Surrogate-model predictions

compound	space group	system	functional	result
HfO2	Pca21	Lu substituting for Hf directly beside a single F interstitial	ML-estimated HSE06	binding energy (positive if they attract) (Lu_Hf(-1) + F_i(-1) → Lu_Hf–F_i(-2)) 0.17 eV
wurtzite BeO	P63mc	fluorine on the oxygen site paired with a Ta_Be substitution	ML-estimated HSE06	fixed-charge binding energy (q = +3) -1.31 eV
diamond	-	complex of B substituting for C and interstitial Cr	ML-predicted HSE06	binding energy (positive if they attract) (Fermi level at the conduction band's bottom) 0 eV
m-ZrO2	-	Mg substituting for Zr next to Zn at a Zr site	ML-predicted HSE06	reaction energy gain for Mg_Zr(-2) + Zn_Zr(-2) → Mg_Zr–Zn_Zr(-4) -0.53 eV
Hf0.5Zr0.5O2 in hafnia's polar orthorhombic form, with Hf and Zr in alternate (001) planes	-	one Al atom in place of a host Zr atom adjacent to In on the Zr sublattice	ML-estimated HSE06	fixed-charge binding energy for Al_Zr(0) + In_Zr(0) → Al_Zr–In_Zr(0) 1.26 eV
crystalline InGaZnO4, with Ga and Zn ordered in rows	-	W_In-W_In pair	ML-HSE06	association energy for W_In(+3) + W_In(+3) → W_In–W_In(+6) -1.84 eV
silicon	-	nearest-neighbour configuration of a single Sb atom replacing Si and interstitial Cr	surrogate HSE06	pair binding energy at total charge +1 0.08 eV
cubic Y2O3	-	complex of Lu occupying one Y site and Sn substituting for Y at nearest-neighbour separation	ML-estimated HSE06	complex binding energy, Lu_Y(0) + Sn_Y(+1) → Lu_Y–Sn_Y(+1) 0.09 eV
w-AlN	-	Zr_Al-Ni_i complex	estimated HSE06	fixed-charge binding energy (q = +1) 0.4 eV
bulk hexagonal BN	-	C on N's site next to Ca on B's site	surrogate HSE06	binding energy (positive if they attract) (between neutral defects) 1.41 eV
3C-SiC	-	C monovacancy and As substituting for Si on neighbouring sites	ML-estimated HSE06	energy released by the reaction As_Si(+1) + v_C(+2) → As_Si–v_C(+3) -0.4 eV
θ-Al2O3	-	substitutional germanium on the aluminum sublattice next to a K_i interstitial	ML-predicted HSE06	binding energy (positive if they attract) (Fermi level at the conduction band's bottom) 0.89 eV